| formula | symmetry | functional | largest thickness-shear coupling k² [%] |
|---|---|---|---|
| AlBaMnF<sub>6</sub> | P312 | ML-r2SCAN+U and HSE06 | 3.4 |
| SnGe<sub>3</sub>O<sub>6</sub> | R3 | ML-r2SCAN | 8.2 |
| Na2PbO3 | Cmc21 | ML-r2SCAN | 18.7 |
| Zn<sub>2</sub>CaSrO<sub>2</sub>F<sub>8</sub> | P1 | ML-r2SCAN+U and HSE06 | 5.3 |
| Sr<sub>2</sub>AsMgP | Cmc2<sub>1</sub> | ML-r2SCAN+rVV10 and r2SCAN | 3.9 |
| BiAgLi<sub>2</sub>Cs<sub>2</sub>Te | R3m | ML-r2SCAN+rVV10 and r2SCAN | 0.3 |
| Ni<sub>2</sub>FeScSb<sub>2</sub> | R3m | ML-r2SCAN | 1.1 |
| HgZn<sub>4</sub>Si<sub>2</sub>S<sub>7</sub> | C2 | ML-r2SCAN and PBEsol+U | 2.3 |
| Mg<sub>2</sub>PN<sub>3</sub> | Cmc2<sub>1</sub> | ML-r2SCAN | 23.8 |
| Ag<sub>2</sub>CdK<sub>6</sub>SO<sub>8</sub> | Pc | ML-r2SCAN | 0.9 |
| TiLi<sub>2</sub>SrSe<sub>3</sub>S | P1 | ML-r2SCAN+rVV10 and r2SCAN | 2.5 |
| Sn<sub>4</sub>OF<sub>6</sub> | P2<sub>1</sub>2<sub>1</sub>2<sub>1</sub> | ML-r2SCAN | 2.7 |